Rb2ZnMnF6 (space group Fm-3m) by ML-r2SCAN+U -> hole mass 2.41 m₀
SrAl4O8 (space group P-1) by ML-r2SCAN+U -> hole mass 4.2 m₀
Li2ZnSi10Pb3C14 (space group C2/c) by ML-r²SCAN -> hole mass 0.94 m₀
(SH4)2Mg3(HAsO4)4·8H2O (space group P-1) by ML-r2SCAN+rVV10 -> hole mass 22.5 m₀
In2Cu4PSe4I3 (space group I-4) by ML-r²SCAN -> hole mass 1.49 m₀
Rb2BaP2O6 (space group C2/m) by ML-r²SCAN -> hole mass 1.84 m₀
ZrO2I2 (space group C2/m) by ML-r2SCAN+rVV10 -> hole mass 0.80 m₀
Sc4N2TeSe2 (space group C2/m) by ML-r2SCAN+rVV10 -> hole mass 0.40 m₀
Ag2IrI6O18 (space group R-3) by ML-r²SCAN -> hole mass 11.8 m₀
NaTlF4 (space group P6_3mc) by ML-r²SCAN -> hole mass 6.4 m₀
K2Na12Se7 (space group P-3) by ML-r²SCAN -> hole mass 3.05 m₀
Fr3InP2 (space group Ibam) by ML-r²SCAN -> hole mass 1.31 m₀